Rough figures, taken from calculations and perturbed at random

The +3 state of Ga(i) in SiC (4H) was studied in approximate r2SCAN, where its diffusion barrier (within the (0 0 1) plane) equals 1.42 eV.